However they are worded, all statements below give machine-learned estimates of the named method's results, not calculations or measurements. Some random noise has been added.

The surrogate hybrid DFT (HSE06) pairing energy (neutral defects, isolated defects minus complex) for Si on O's site next to interstitial Zr in ceria (CeO2) (Fm-3m) is about 1.3 eV.
For the interstitial trapping energy for interstitial F held at a dopant-vacancy complex of composition C4V in diamond-cubic Ge (Fd-3m) (remark: all defects neutral), the surrogate hybrid DFT (HSE06) value is 1.70 eV.
If you need the interfacial segregation energy for the Mo/Si(110) heterointerface hosting a single Pt interstitial (remark: an idealized interface), surrogate DFT (r2SCAN) gives -2.7 eV.
Density functional theory with surrogate r2SCAN+rVV10 puts the work of separation (relaxed separated slabs minus the joined interface, per unit area, with the impurity on its preferred side) for Cu(111) deposited over a sheet density of 3.8e14 Cl atoms per cm² on NiSi(011) (remark: this method has passed no lab check, and failed one on pairs that react) at 0.7 J m⁻².
According to surrogate DFT (r2SCAN), the bulk-to-interface transfer energy (dopant energy at the best interface site minus that in the semiconductor) for interstitial S at the interface of SiGe(100) with an overlayer of V₃Ge (remark: an idealized interface) equals about -2.59 eV.
The interface segregation energy (lowest-energy interface site minus semiconductor bulk site) that surrogate DFT (r2SCAN) assigns to an extra Cu atom between lattice sites at the boundary between Ge(100) and a film of YPd₃ (remark: an idealized interface) is -1.3 eV.
